Approximate values from a learned model for possibly hypothetical materials

formula & space group & method & result \\
\hline
C13H8F2N4S & C2/c & ML-r2SCAN+rVV10 & effective mass of a hole (m*$_h$) 8.1 m_e \\
Zr4TeS11 & Pm & ML-r2SCAN+rVV10 & effective mass of a hole (m*$_h$) 0.80 m_e \\
Mn$_3$NiLi$_8$O$_{12}$ & P2 & ML-r2SCAN+rVV10 & effective mass of a hole (m*$_h$) 7.5 m_e \\
SrCaF4 & P2/m & ML-r2SCAN+rVV10 & effective mass of a hole (m*$_h$) 4.4 m_e \\
TiBr$_2$ (titanium dibromide) & P$\bar{1}$ & ML-r2SCAN+rVV10 & effective mass of a hole (m*$_h$) 12.0 m_e \\
SnBi$_2$Se$_4$ & Cmcm & ML-r2SCAN+rVV10 & effective mass of a hole (m*$_h$) 0.40 m_e \\
PdLa$_2$S$_5$ & Pnma & ML-r2SCAN+rVV10 & effective mass of a hole (m*$_h$) 0.95 m_e \\
In$_3$IrB$_4$O$_{12}$ & P$\bar{1}$ & ML-r2SCAN meta-GGA & effective mass of a hole (m*$_h$) 6.7 m_e \\
Ba5Mg8GeTe8S7 & I4/mcm & ML-HSE06 with spin-orbit coupling where it matters, averaged at 300 K, over all directions & ⟨m$_h$*⟩ (HSE06) 0.84 m_e \\
Mo$_2$Y$_2$O$_9$ & P$\bar{1}$ & ML-r2SCAN meta-GGA & effective mass of a hole (m*$_h$) 7.3 m_e \\
8H perovskite Ru$_3$Ba$_4$NaO$_{12}$ & - & ML-r2SCAN meta-GGA & effective mass of a hole (m*$_h$) 10.9 m_e \\
UO2I2 & C2/m & ML-r2SCAN+rVV10 & effective mass of a hole (m*$_h$) 1.25 m_e \\